compound	symmetry	theory	compression modulus [GPa]
Ag2SnSiS4	Pmn21	ML-r2SCAN	44